Neural-network predictions for possibly hypothetical materials (not first-principles results):

| crystal | theory | ΔE_v (Mg2Si relative to Si) [eV] |
|---|---|---|
| Si (100) with a Mg2Si (111) overlayer | ML-r2SCAN+rVV10 with HSE06 band edges | 0.08 |